Estimated by a model fitted to DFT

{"formula": "CdTe", "sg": "F-43m", "case": "N migration by the vacancy mechanism, zinc-blende, on Te's site, paired with a vacancy of Te, charge -1", "xc": "ML-estimated DFT-r2SCAN", "migration barrier [eV]": 2.06}
{"formula": "Ag", "case": "diffusion of Ag-site Zr via Ag vacancies", "xc": "ML-estimated DFT-r2SCAN", "migration barrier [eV]": 0.71}